ML-r2SCAN gives PuLiKS3 in Cmcm a valence-band hole effective mass of 2.19 m0.

ML-r2SCAN+rVV10 gives MgLiP in Im-3m a valence-band hole effective mass of 0.65 m0.

ML-r2SCAN+rVV10 gives KTmBr4 in C2/c a valence-band hole effective mass of 2.33 m0.

ML-r2SCAN+rVV10 gives Cs3Tb2HoCd3Te9 in Cc a valence-band hole effective mass of 0.60 m0.